Neither calculated nor measured, every value below is a machine-learned model's estimate of what the named method would find. Some random noise has been added.

We consider the Sn(100)/VN(001) (rock salt structure) stack with 11.9 silicon atoms per square nanometre between the layers (remark: not checked against measurements), for which the ML-r²SCAN impurity-modified work of separation is about 0.9 J/m².
Modelling As_Te–Tiᵢ in cubic cadmium telluride with ML-HSE, one finds that the binding energy (positive if they attract) (between neutral defects) is 2.2 eV.
For a defect pair in monolayer MoTe2 with substitutional scandium on the Te site next to one zirconium atom adsorbed on the sheet, the ML-HSE neutral complex binding energy is -0.4 eV.
[ML-r²SCAN] The work of separation after relaxation for the Fe(110)/B-ended TiB2(0001) (aluminium diboride structure) stack with 6.3e14 chlorine atoms per square centimetre between the layers (remark: not checked against measurements) is 1.2 J/m².
For the total binding energy (neutral cluster relative to all its separate neutral parts, positive if bound) of the vacancy-centred BP2V cluster in diamond cubic Si (Fd3̄m), ML-HSE yields 3.9 eV.
The segregation energy per dopant atom that ML-r²SCAN assigns to the aluminum-on-Si substitution at the interface of Si(001) with an overlayer of BaSi (remark: an idealized interface) is about -1.56 eV.
Checked the ML-HSE binding energy (isolated defects minus complex) for neutral defects for a Sb–vacancy defect pair (Sb_Ge–v_Ge) in zinc-blende Si₀.₅Ge₀.₅ (long-range-ordered alloy) and got about 1.4 eV.
ML-r²SCAN predicts the segregation energy per atom (most stable interface position minus a position inside the semiconductor) for VSi2 on Ge(110) with the Ag_i defect at the interface (remark: an idealized interface) to be -2.1 eV.
With exchange and correlation described by ML-r²SCAN, the relaxed interfacial work of separation for the Ru(0001)/YVO4(100) (zircon structure) interface with 1/4 ML of hydrogen (remark: not checked against measurements) is about 0.5 J/m².
We report the ML-r2SCAN+rVV10 relaxed adhesion energy (work per area to split the interface, minimized over which surface keeps the impurity) for SrF2(111) (fluorite structure) covered first with a sheet density of 8.7e14 chlorine atoms per cm² and then with Ta(110) (remark: this method failed a lab check: a work of adhesion's change between two substrates) as about 0.4 J/m².
The table lists the ML-HSE E_bind (neutral pair from neutral constituents, > 0 is attractive) for a complex of a B interstitial defect and Co at the Ga position in InGaZnO4 (P2/m, ordered alloy) as 1.5 eV.
The E_bind (neutral pair from neutral constituents, positive if bound) for Se incorporated on the O sublattice paired with Sb incorporated on the O sublattice in magnesia, according to ML-HSE, is 0.10 eV.
